Machine-learning estimates, not calculations

- cubic LiTl (111)/tetragonal TaO2 (101) junction: ML-predicted r2SCAN+rVV10 interfacial work of separation 1.3 J/m2
- I-4 Ti3Ge(101) on Fm-3m NaI(110): ML-predicted r2SCAN+rVV10 (remark: this method failed a lab check: work of separation) interfacial work of separation 0.7 J/m2
- monoclinic TiO (20-1)/cubic BaO (100) junction: ML-predicted r2SCAN+rVV10 (remark: this method failed a lab check: work of separation) interfacial work of separation 1.4 J/m2
- Fe (110)/TaN-terminated Ta2N (−12−11) interface: ML-predicted r2SCAN+rVV10 (remark: this method has passed no lab check, and failed one on pairs that react) interfacial work of separation 4.2 J/m2
- F-43m GaN(110) on P-3m1 SrMg2As2(10-11): ML-predicted r2SCAN+rVV10 interfacial work of separation 1 J/m2
- cubic TbZn (110)/hexagonal Tb (10-10) junction: ML-predicted r2SCAN+rVV10 interfacial work of separation 1.8 J/m2
- hexagonal WC (10-10)/hexagonal NbB2 (10-11) junction: ML-predicted r2SCAN+rVV10 interfacial work of separation 3.7 J/m2
- cubic MgAg (100)/cubic ScAl3 (110) junction: ML-predicted r2SCAN+rVV10 interfacial work of separation 2.1 J/m2
- cubic C (110)/hexagonal GaS (0001) junction: ML-predicted r2SCAN+rVV10 interfacial work of separation 0.3 J/m2
- Pm-3m MgAu(110) on Fm-3m Ca(100): ML-predicted r2SCAN+rVV10 interfacial work of separation 1.6 J/m2
- tetragonal Ta5Ge3 (110)/cubic FeNi3 (100) junction: ML-predicted r2SCAN+rVV10 interfacial work of separation 5.1 J/m2
- hexagonal ZrTe (10-11)/orthorhombic WP2 (010) junction: ML-predicted r2SCAN+rVV10 interfacial work of separation 2.7 J/m2
- Pm-3m TmTl(111) on P42/mnm RuO2(110): ML-predicted r2SCAN+rVV10 interfacial work of separation 4.2 J/m2
- cubic SrPd2 (111)/cubic PrCd (111) junction: ML-predicted r2SCAN+rVV10 interfacial work of separation 2.6 J/m2
- P-3m1 HfTe2(0001) on Pnma SrZnO2(001): ML-predicted r2SCAN+rVV10 (remark: this method failed a lab check: work of separation) interfacial work of separation 0.5 J/m2
- W (110) [Im-3m]/orthorhombic PtGe (101) junction: ML-predicted r2SCAN+rVV10 interfacial work of separation 3.9 J/m2
- tetragonal HgCdTe2 (112) [zincblende (110)]/cubic Mg2Si (110) junction: ML-predicted r2SCAN+rVV10 interfacial work of separation 1.4 J/m2
- cubic YIr2 (111)/cubic HfIr3 (111) junction: ML-predicted r2SCAN+rVV10 interfacial work of separation 4.7 J/m2
- Re (0001)/RuO2 (101) interface: ML-predicted r2SCAN+rVV10 (remark: this method has passed no lab check, and failed one on pairs that react) interfacial work of separation 3.5 J/m2
- hexagonal Tl (10-10)/hexagonal Ti2AlC (0001) junction: ML-predicted r2SCAN+rVV10 interfacial work of separation 2.4 J/m2
- Rh (001)/KMgF3 (110) interface: ML-predicted r2SCAN+rVV10 (remark: this method failed a lab check: a work of adhesion's change between two substrates) interfacial work of separation 0.7 J/m2
- Fm-3m TbAs(100) on I4/mcm Zr2Ni(101): ML-predicted r2SCAN+rVV10 interfacial work of separation 2.4 J/m2
- orthorhombic Y4C5 (110)/tetragonal Mn2Au (001) junction: ML-predicted r2SCAN+rVV10 interfacial work of separation 2.4 J/m2
- tetragonal FeNi (100)/monoclinic Cu2GeSe3 (010) junction: ML-predicted r2SCAN+rVV10 (remark: this method failed a lab check: work of separation) interfacial work of separation 2.2 J/m2